Machine-learning estimates, not calculations

formula & space group & system & method & result \\
\hline
bixbyite In2O3 & Ia-3 & nearest-neighbor pair of Sr replacing an In atom and Si at an In site & ML-predicted HSE06 & binding energy for E_F pinned at the host's own trapped hole's level 0.82 eV \\
α-quartz SiO2 & - & Sc substituting for Si next to interstitial Cr & surrogate HSE06 & binding energy for E_F pinned at the valence band's top 1.34 eV \\
β-Si3N4 & - & Al on Si's site next to interstitial Be & ML-predicted HSE06 & complex binding energy for total charge -1 0.23 eV \\
zinc-blende ZnSe & - & Sc substituting for Zn adjacent to Ta at a site normally held by Zn & estimated HSE06 & binding energy (positive if they attract) (Fermi level at the valence band's top) -0.21 eV \\
3C-SiC & F-43m & As on Si's site next to Ge on Si's site & ML-HSE06 & binding energy (positive if they attract) (As_Si(+1) + Ge_Si(0) → As_Si–Ge_Si(+1)) -0.05 eV \\
Hf0.5Zr0.5O2 in hafnia's polar orthorhombic form, with Hf and Zr in alternate (001) planes & - & first-neighbour pair formed by P on the Hf sublattice and Sb occupying one Hf site & surrogate HSE06 & binding energy of the pair in charge state +2 0.3 eV \\
zinc-blende GaAs & - & nearest-neighbour configuration of Na on the Ga sublattice and substitutional Te on the As site & surrogate HSE06 & binding energy (positive if they attract) (Fermi level at the valence band's top) 0.54 eV \\
monoclinic ZrO2 & P21/c & Cl atom at an interstitial site beside Cd at a Zr site & ML-HSE06 & Fermi-level-dependent binding energy at the conduction band's bottom 0.23 eV \\
MgO & Fm-3m & As substituting for Mg with the Cr_i defect as its nearest neighbour & estimated HSE06 & binding energy for As_Mg(+3) + Cr_i(+2) → As_Mg–Cr_i(+5) -1.76 eV \\
polar orthorhombic HfO2 & - & Li_i defect and Te occupying one O site side by side & estimated HSE06 & binding energy (positive if they attract) (between neutral defects) 0.47 eV \\
β-Ga2O3 & - & Ca in place of one Ga atom paired with interstitial Cu & surrogate HSE06 & neutral-state association energy 4.07 eV \\
wurtzite AlN & P63mc & 1NN complex of a single Fe atom replacing Al with C at a site normally held by N & ML-estimated HSE06 & binding energy (positive if they attract) (between neutral defects) 0.88 eV \\
rhombohedral LaAlO3 & - & Na atom occupying a La site beside substitutional Li on the La sublattice & ML-predicted HSE06 & binding energy for Li_La(-2) + Na_La(-2) → Li_La–Na_La(-4) -0.44 eV \\
bulk 2H-MoS2 & - & Li_Mo-Cr_i complex & surrogate HSE06 & complex binding energy, Li_Mo(-2) + Cr_i(+1) → Li_Mo–Cr_i(-1) 3 eV \\
hexagonal GaN & - & first-neighbour pair formed by substitutional P on the N site and substitutional Cl on the N site & ML-estimated HSE06 & complex binding energy for total charge +2 -0.01 eV \\
rutile SnO2 & - & nearest-neighbour configuration of Fe at an interstitial site and N at a site normally held by O & surrogate HSE06 & pair binding energy at total charge 0 0.99 eV \\
InGaZnO4 & P2/m & nearest-neighbor pair of Ta on the In site and Nb in place of one In atom, an ordered alloy & surrogate HSE06 & binding energy (positive if they attract) (between neutral defects) -0.85 eV \\
CuAu-I ordered InGaAs2 & P-4m2 & Ca on the Ga site next to a Zn atom occupying a Ga site, an ordered alloy & surrogate HSE06 & charge-conserving binding energy for Ca_Ga(-1) + Zn_Ga(-1) → Ca_Ga–Zn_Ga(-2) -0.31 eV \\
rutile GeO2 & - & Mg on Ge's site next to N on O's site & surrogate HSE06 & binding energy with the Fermi level at mid-gap -0.15 eV \\
h-BN & P63/mmc & C at a N site paired with an extra, interstitial Mn atom & ML-predicted HSE06 & binding energy (positive if they attract) (Fermi level at the conduction band's bottom) 0.59 eV \\
silicon & - & Si_i interstitial beside C on the Si site & ML-HSE06 & stabilization energy of the pair in C_Si(0) + Si_i(0) → C_Si–Si_i(0) 1.39 eV \\
hafnon, HfSiO4 & - & substitutional As on the Si sublattice paired with Mn at a Hf site & surrogate HSE06 & binding energy with the Fermi level at the conduction band's bottom -1.77 eV \\
C & Fd-3m & carbon vacancy paired with interstitial potassium & ML-estimated HSE06 & pair binding energy (v_C(-2) + K_i(+1) → v_C–K_i(-1)) 7.03 eV \\
wurtzite BeO & - & complex of C in place of one Be atom and a Ni_i interstitial & estimated HSE06 & binding energy in the neutral charge state 2.06 eV \\
zinc-blende SiGe & F-43m & Al at a site normally held by Ge as a nearest neighbour of the O_Si substitutional defect, an ordered alloy & ML-HSE06 & binding energy (positive if they attract) (Al_Ge(-1) + O_Si(+2) → Al_Ge–O_Si(+1)) 1.61 eV \\
diamond-cubic Ge & Fd-3m & Ba_Ge substitution paired with interstitial O & ML-predicted HSE06 & energy released by the reaction Ba_Ge(0) + O_i(0) → Ba_Ge–O_i(0) 0.93 eV \\
ZrSiO4 & I41/amd & nearest-neighbour pair of P at a site normally held by Zr and the As-on-Si substitution & ML-HSE06 & binding energy for As_Si(+1) + P_Zr(+1) → As_Si–P_Zr(+2) 0.11 eV \\
wurtzite ZnO & P63mc & Ga_Zn-Y_Zn complex & estimated HSE06 & charge-neutral pair binding energy -0.43 eV \\
zinc-blende InP & - & B_In-C_i complex & ML-estimated HSE06 & reaction energy gain for B_In(0) + C_i(+2) → B_In–C_i(+2) 1.31 eV \\
litharge-type SnO & - & P at a site normally held by Sn as a nearest neighbour of a single N interstitial & ML-predicted HSE06 & pair binding energy (P_Sn(+1) + N_i(-1) → P_Sn–N_i(0)) 1.25 eV \\
tetragonal SrTiO3 & I4/mcm & substitutional Na on the Ti site and the In-on-Sr substitution side by side & ML-estimated HSE06 & fixed-charge binding energy (q = 0) 0.38 eV \\
cubic ZnS & - & one Ag atom in place of a host Zn atom next to C substituting for S & ML-predicted HSE06 & complex binding energy for total charge -2 -0.13 eV \\